Neural-network predictions for known or invented materials (not simulated directly)

Calculations on tetragonal Ba$_2$Pd$_3$AlGa$_4$ [P-4m2] with ML-r2SCAN yield a mean sound speed of 1.7 km/s.
Calculations on InScO3 [P63/mmc] with ML-r2SCAN yield a mean sound speed of 4.1 km/s.
Calculations on orthorhombic SrMgO$_2$ [Pna2$_1$] with ML-r2SCAN yield a mean sound speed of 3.2 km/s.
With ML-r2SCAN, we obtain for monoclinic La$_3$Ag$_2$Mg$_4$ [C2/m] a mean sound speed of 2.0 km/s.
Calculations on hexagonal Zr$_3$U$_2$Fe$_5$C$_5$ [P6$_3$/mmc] with ML-r2SCAN yield a mean sound speed of 3.5 km/s.
With ML-r2SCAN, we obtain for tetragonal CaHfV$_3$Te$_{18}$Ir$_8$ [P-4m2] a mean sound speed of 2.1 km/s.
Calculations on monoclinic Hf$_2$Ti$_3$Ge$_4$ [P2$_1$/c] with ML-r2SCAN yield a mean sound speed of 3.6 km/s.
Calculations on F4RhCu [P4/mmm] with ML-r2SCAN yield a mean sound speed of 2.4 km/s.
Calculations on SrRhIrGa2 [I-4m2, No. 119] with ML-r2SCAN yield a mean sound speed of 2.6 km/s.
With ML-r2SCAN+rVV10, we obtain for 1T-chromium disulfide a mean sound speed of 3.0 km/s.
Calculations on monoclinic Gd$_3$Ta$_{12}$SbO$_{36}$ [Cm] with ML-r2SCAN yield a mean sound speed of 3.3 km/s.
Calculations on cubic YHfZr$_4$Ge$_4$ [I-43m] with ML-r2SCAN yield a mean sound speed of 3.4 km/s.